Machine-learning estimates, not calculations

Formula, Theory, Remark, Result
lanthanum aluminate (10−14) (rhombohedral perovskite structure) with a nickel monoaluminide (110) overlayer, ML-estimated r2SCAN+rVV10, this method failed a lab check: a work of adhesion's change between two substrates, work of interfacial separation per unit area 1.57 J m-2
film of I4/mcm ditungsten boride (101) on Pnma IrGe(001), ML-estimated r2SCAN+rVV10, -, interface separation energy 4.25 J m-2
film of Pmmn copper monotelluride (001) on Ccce AuSn4(001), ML-estimated r2SCAN+rVV10, -, interface separation energy 0.43 J m-2
film of I-42m V3S(100) on P4/nmm bismuth oxyiodide (001), ML-estimated r2SCAN+rVV10, this method failed a lab check: work of separation, interface separation energy 0.92 J m-2
film of R-3m LaCuO2(11-20) on P42/mnm germanium dioxide (100), ML-estimated r2SCAN+rVV10, -, interface separation energy 0.58 J m-2
Pm-3m ZrRh3(100) on Pm-3m BaSnO3(100), ML-estimated r2SCAN+rVV10, this method failed a lab check: work of separation, interface separation energy 2.64 J m-2
film of P63mc cadmium sulfide (0001)B on Pnnm calcium bromide (100), ML-estimated r2SCAN+rVV10, -, interface separation energy 0.45 J m-2
film of Pm-3m TiRe(100) on R-3m NaRhO2(10-14), ML-estimated r2SCAN+rVV10, this method failed a lab check: work of separation, interface separation energy 4.56 J m-2